Compound; Symmetry; System; Method; Remark; Result
BN; P63mc; interstitial Ga, in the growth that favours it most; ML-r2SCAN with HSE06 band edges; further charges may be stable; defect formation energy at mid-gap 8.67 eV
rhombohedral BaMgSiO₃(CN₂); R3c; -; ML-PBE0; -; electronic contribution to the dielectric constant 2.78
rhodium (111) on top of barium sulfide (100); -; -; ML-r2SCAN+rVV10; this method failed a lab check; W_sep 1.32 J/m2
Mg24Al15PN32; P1; -; ML-DD-r2SCANH with spin-orbit coupling; -; estimated E_gap 3.26 eV